Machine-learning estimates, not calculations

Task: estimate the surrogate r2SCAN+rVV10 result for cubic lanthanum monotelluride (100) grown on cubic aluminum phosphide (110) (remark: this method failed a lab check: work of separation).
Answer: work of separation 0.8 J/m²

Q: What does surrogate r2SCAN+rVV10 give for hexagonal nickel antimonide (10-11) grown on tetragonal zirconium silicon sulfide (001)?
A: The work of separation is 1.21 J/m².

Task: estimate the surrogate r2SCAN+rVV10 result for cubic iridium(111) grown on cubic Cu3Au(110).
Answer: work of separation 3.63 J/m²

Task: estimate the surrogate r2SCAN+rVV10 result for NiAs-type rhodium monotelluride (10-10) grown on cubic hafnium nitride (100).
Answer: work of separation 1.55 J/m²

Q: What does surrogate r2SCAN+rVV10 give for orthorhombic Pb2OClF(010) grown on orthorhombic lead zirconate (001)?
A: The work of separation is 0.63 J/m².

Task: estimate the surrogate r2SCAN+rVV10 result for tetragonal molybdenum disilicide (110) grown on orthorhombic silver thioarsenate (010) (remark: this method failed a lab check: work of separation).
Answer: work of separation 1.52 J/m²

Q: What does surrogate r2SCAN+rVV10 give for hexagonal niobium nitride (10-10) grown on AlB2-type ytterbium disilicide (11-20)?
A: The work of separation is 1.91 J/m².

Task: estimate the surrogate r2SCAN+rVV10 result for hexagonal ruthenium(10-11) grown on hexagonal cobalt(10-11).
Answer: work of separation 5.01 J/m²